Learned estimates of DFT results for materials that may not exist:

Calculations on KOsO3 (space group R-3c) with ML-r²SCAN shifted to the HSE06 gap yield a 589 nm absorption coefficient due to k-conserving transitions of 11.9 per μm.
With ML-r²SCAN shifted to the HSE06 gap, we obtain for AgO8V3 (space group C2/m, #12) a 589 nm absorption coefficient due to k-conserving transitions of 8.8 per μm.
With ML-r²SCAN shifted to the HSE06 gap, we obtain for Na2TbClO6 (space group P21/c) a 589 nm absorption coefficient due to k-conserving transitions of 0.0 per μm.
With ML-r²SCAN shifted to the HSE06 gap, we obtain for FeGa2Te4 (space group I-42m, #121) a 589 nm absorption coefficient due to k-conserving transitions of 8.8 per μm.
With ML-r²SCAN shifted to the HSE06 gap, we obtain for AcCaH2Sb (space group Cmcm, #63) a 589 nm absorption coefficient due to k-conserving transitions of 13.9 per μm.
Calculations on Cs2Np3Sb12Ta (space group I41/a, #88) with ML-r²SCAN+U shifted to the HSE06 gap yield a 589 nm absorption coefficient due to k-conserving transitions of 28.3 per μm.
Calculations on Ac2NaS6U (space group Pm-3, #200) with ML-r²SCAN+rVV10 shifted to the HSE06 gap yield a 589 nm absorption coefficient due to k-conserving transitions of 0.0 per μm.
With ML-r²SCAN shifted to the HSE06 gap, we obtain for MgO6Sn2Sr (space group R3, #146) a 589 nm absorption coefficient due to k-conserving transitions of 0.0 per μm.